tetragonal HfRh$_{4}$Al$_{3}$(101) [P4/mmm, No. 123] by ML-DFT (r2SCAN) → tensile surface stress averaged over directions 2.61 N/m
triclinic TbPrGa$_{2}$Fe$_{2}$(010) [P-1, No. 2] by ML-DFT (r2SCAN) → tensile surface stress averaged over directions 0.80 N/m
cubic Sc$_{3}$MgO(110) [Pm-3m, No. 221] by ML-DFT (r2SCAN) → tensile surface stress averaged over directions 0.89 N/m
orthorhombic MoHf$_{3}$Si$_{4}$(100) [Pnma, No. 62] by ML-DFT (r2SCAN) → tensile surface stress averaged over directions 1.80 N/m
BaSr3Pt8 [R3m], (01-18) surface by ML-DFT (r2SCAN) → tensile surface stress averaged over directions 1.70 N/m
tetragonal AlAsO$_{4}$(110) [I4$_{1}$/amd, No. 141] by ML-DFT (r2SCAN) → tensile surface stress averaged over directions 2.88 N/m
AlGa2Ag6Au3Se12 [P4/nmm], (100) surface by ML-DFT (r2SCAN) → tensile surface stress averaged over directions 0.42 N/m
monoclinic Ca$_{4}$GaNbO$_{8}$(10-2) [P2$_{1}$/c, No. 14] by ML-DFT (r2SCAN) → tensile surface stress averaged over directions 0.65 N/m
orthorhombic Pm$_{15}$TiPBr$_{9}$(001) [Pmma, No. 51] by ML-r²SCAN+rVV10 → tensile surface stress averaged over directions 0.18 N/m
Ba5FeN5 [C2/m], (110) surface by ML-r²SCAN+rVV10 → tensile surface stress averaged over directions 0.45 N/m
orthorhombic ScAl$_{4}$P$_{5}$(110) [Cmc2$_{1}$, No. 36] by ML-DFT (r2SCAN) → tensile surface stress averaged over directions 0.54 N/m
BaTiTeS2 [C2221], (130) surface by ML-DFT (r2SCAN) → tensile surface stress averaged over directions 0.34 N/m